Machine-learning estimates, not calculations

Fm-3m GeTe(100) on P3121 BiPO4(10-10); ML-estimated r²SCAN+rVV10; work of separation: 0.37 J/m²
Hf(101̄0) on top of hexagonal Co(0001); ML-estimated r²SCAN+rVV10; work of separation: 4.18 J/m²
P63/mmc Hf2S(0001) on I4/m Ta4N5(100); ML-estimated r²SCAN+rVV10; work of separation: 3.81 J/m²
Pnma AlO2H(100) on Cm InGa3N4(010) [wurtzite (11-20)]; ML-estimated r²SCAN+rVV10; work of separation: 1.11 J/m²
Nd(0001) on top of CuInS₂(101); ML-estimated r²SCAN+rVV10 (remark: this method failed a lab check: work of separation); work of separation: 2.36 J/m²
TaTe₂(201̄) on top of Th₂N₂Te(101); ML-estimated r²SCAN+rVV10 (remark: this method failed a lab check: work of separation); work of separation: 0.78 J/m²
Cmcm InI(001) on Pna21 MgSiN2(120); ML-estimated r²SCAN+rVV10; work of separation: 1 J/m²
Ni₃Si(100) on top of Ag₂BaSnS₄(001); ML-estimated r²SCAN+rVV10 (remark: this method failed a lab check: work of separation); work of separation: 2.66 J/m²
C2/m Ni3Sn4(20-1) on C2/m In2Ge2O7(110); ML-estimated r²SCAN+rVV10 (remark: this method failed a lab check: work of separation); work of separation: 1.11 J/m²
Pnnm RuP2(010) on I-42d AgAlTe2(101); ML-estimated r²SCAN+rVV10; work of separation: 0.82 J/m²
Ti₂O₃(0001) on top of AgCoO₂(0001); ML-estimated r²SCAN+rVV10 (remark: this method failed a lab check: work of separation); work of separation: 1.87 J/m²
Sn(101) on top of Au(110); ML-estimated r²SCAN+rVV10; work of separation: 1.94 J/m²